Estimates for ideal, clean interfaces

At the ML-predicted r2SCAN+rVV10 level, a film of tetragonal LaCuOSe(101) on rhombohedral Al2O3(0001) shows an ideal work of separation of 1.43 J/m².
According to ML-predicted r2SCAN+rVV10, Pm-3n Nb3Pt(110) on R-3m PtCoO2(0001) has an ideal work of separation of 6.62 J/m².
At the ML-predicted r2SCAN+rVV10 level, a film of rhombohedral Bi(01-12) on cubic ScS(100) shows an ideal work of separation of 0.76 J/m².
According to ML-predicted r2SCAN+rVV10, a film of rhombohedral KLaTe2(0001) on orthorhombic Ag2BaSnS4(010) has an ideal work of separation of 0.31 J/m².
According to ML-predicted r2SCAN+rVV10, a film of face-centered cubic Pt(111) on tetragonal Y2BiO2(001) has an ideal work of separation of 4.03 J/m².
According to ML-predicted r2SCAN+rVV10, a film of orthorhombic perovskite KNbO3(010) on orthorhombic ZrGeTe4(010) has an ideal work of separation of 0.37 J/m².
According to ML-predicted r2SCAN+rVV10, I41/amd Sn(110) on Fm-3m YH2(111) has an ideal work of separation of 1.37 J/m².
According to ML-predicted r2SCAN+rVV10, W5Si3(101) with a Bi(0001) overlayer (remark: this method has passed no lab check, and failed one on pairs that react) has an ideal work of separation of 1.47 J/m².
At the ML-predicted r2SCAN+rVV10 level, a film of tetragonal Ta2Si(112) on tetragonal CoGa3(111) shows an ideal work of separation of 3.51 J/m².
At the ML-predicted r2SCAN+rVV10 level, a film of hexagonal Hf(10-11) on trigonal BaMg2P2(0001) (remark: this method failed a lab check: work of separation) shows an ideal work of separation of 1.63 J/m².
According to ML-predicted r2SCAN+rVV10, a film of tetragonal CoGa3(001) on cubic YSe(100) has an ideal work of separation of 1.75 J/m².
According to ML-predicted r2SCAN+rVV10, a film of cubic Fe3O4(110) on tetragonal Sn(100) has an ideal work of separation of 0.94 J/m².
According to ML-predicted r2SCAN+rVV10, Im-3m Na(100) on F-43m SiC(110) (remark: this method failed a lab check: work of separation) has an ideal work of separation of 1.07 J/m².
According to ML-predicted r2SCAN+rVV10, Ca(111) on Mo-ended SrMoO3(001) (cubic perovskite structure) (remark: this method has passed no lab check, and failed one on pairs that react) has an ideal work of separation of 2.15 J/m².
According to ML-predicted r2SCAN+rVV10, a film of orthorhombic YGe3(010) on orthorhombic FeP2(010) (remark: this method failed a lab check: work of separation) has an ideal work of separation of 2.19 J/m².
According to ML-predicted r2SCAN+rVV10, Ta2O5(110) with a W(110) overlayer (remark: this method failed a lab check: a work of adhesion's change between two substrates) has an ideal work of separation of 1.65 J/m².
At the ML-predicted r2SCAN+rVV10 level, a film of hexagonal TaSi2(10-11) on AlB2-type ThNi2(0001) shows an ideal work of separation of 4.71 J/m².
According to ML-predicted r2SCAN+rVV10, a film of hexagonal TaSi2(10-11) on orthorhombic TaNi3(010) has an ideal work of separation of 5.29 J/m².
According to ML-predicted r2SCAN+rVV10, a film of tetragonal MoSi2(110) on CsCl-type TiTc(110) has an ideal work of separation of 4.91 J/m².
At the ML-predicted r2SCAN+rVV10 level, Fm-3m Pd(100) on Pm-3m MgAg(110) shows an ideal work of separation of 3.77 J/m².
According to ML-predicted r2SCAN+rVV10, Fm-3m Th(110) on R-3m PtCoO2(0001) has an ideal work of separation of 5.71 J/m².
According to ML-predicted r2SCAN+rVV10, a film of D8m W5Si3(100) on cubic Mo3Ge(100) has an ideal work of separation of 4.06 J/m².
At the ML-predicted r2SCAN+rVV10 level, a film of tetragonal Zr9S2(001) on body-centered cubic Nb(110) shows an ideal work of separation of 3.74 J/m².
At the ML-predicted r2SCAN+rVV10 level, a film of rhombohedral Al2O3(01-12) on rhombohedral NiTiO3(10-11) shows an ideal work of separation of 1.64 J/m².